# Surrogate-model predictions (not simulated directly)

Within ML-r2SCAN+rVV10, amorphous (ZrO2)0.639(La2O3)0.183(TiO2)0.178 (remark: a learned potential made the glass) is found to have a gravimetric density of 5.55 g/cm^3.
amorphous Fe71Ge8B21 was studied in ML-r²SCAN (remark: a learned potential made the glass), where its gravimetric density equals 7.38 g/cm^3.